Approximate values from a learned model (not calculations).

In0.3125Ga0.6875As0.9375P0.0625/GaSb0.5625As0.4375 grown on Ge(110) by ML-HSE06+SOC (remark: this method failed a lab check) -> hole barrier from the first layer into the second -0.61 eV